LaCuSn [P6_3mc] by ML-r²SCAN -> bulk modulus K 70 GPa